Predictions of a model fitted to DFT for materials that may not exist:

We ran ML-r²SCAN+rVV10 on a-Se-Sb-As (25 at.% Sb and 24 at.% As, balance Se) (remark: a learned potential made the glass) and found that its formation energy is -0.09 eV/atom.
We ran ML-r²SCAN+rVV10 on a neutral S-site vacancy in Ag2HgGeTeS3 [Pc, #7] (S-rich) and found that its formation energy is 1.44 eV.
When YHfNi4 [F-43m, #216] is calculated with ML-r²SCAN, quasi-harmonic to first order, the mean linear thermal expansion at 300 K by r2SCAN is 11.1 10⁻⁶/K.
We ran ML-r²SCAN with HSE06's shift on amorphous B63Co37 oxide (remark: a learned potential made the glass; this method failed a lab check) and found that its predicted Tauc gap is 4.28 eV.
We ran ML-r²SCAN+U+rVV10 on Zn7O6S [P63, #173] and found that its formation energy is -1.54 eV/atom.
When LaRu2P2 [I4/mmm, #139] is calculated with ML-r2SCAN, the plasma frequency is 4.23 eV.
When interstitial H in SiTeS [P21/c, #14] is calculated with an ML model of the study of a defect (r²SCAN+rVV10, against HSE06's band edges) (remark: further charges may be stable), the defect's formation energy in mid-gap, under the growth that favours it is 1.70 eV.
When the (001) surface of Pt5CdSi [P4/mmm] is calculated with ML-r2SCAN, the work function is 4.89 eV.
When Ca2Ir3ZnGa4 [P4/mmm, #123] is calculated with ML-r2SCAN, the plasma frequency is 4.38 eV.
We ran ML-r²SCAN with HSE06's shift on a-S-Sb-As-Te (24 at.% Sb, 14 at.% As and 13 at.% Te, balance S) (remark: a learned potential made the glass; this method failed a lab check) and found that its predicted Tauc gap is 1.35 eV.
When Pmc21 AlInN2(010) [wurtzite (10-10)] on P42/ncm AuBr(001) is calculated with ML-r²SCAN+rVV10 with HSE06 band edges, the valence offset (film less substrate) is -0.16 eV.
We ran ML-r²SCAN+rVV10 on TiRu(100) [Pm-3m] on Ca2PI(10-11) [R-3m] (remark: this method failed a lab check) and found that its work of separation is 1.41 J/m².
We ran ML-HSE06 on the (210) surface plane of Ca6ZrO8 [Fm-3m, #225] (from the bulk band edges) and found that its ionization energy is 5.74 eV.
When a-Sb-Si-Te-Se (33 at.% Si, 18 at.% Te and 14 at.% Se, balance Sb) is calculated with ML-r²SCAN+rVV10 (remark: a learned potential made the glass), the formation energy is 0.04 eV/atom.
We ran ML-r²SCAN+rVV10 with HSE06 band edges on Mg(10-11) [P63/mmc]/CaP(10-10) [P-62m] (remark: this method failed a lab check) and found that its electron barrier is 0.19 eV.
When Si migration by the interstitial mechanism in AlSi2As [I-42d] (charge: 3, path: the easiest) is calculated with ML-r²SCAN+rVV10 on a learned potential's paths, the migration barrier is 0.57 eV.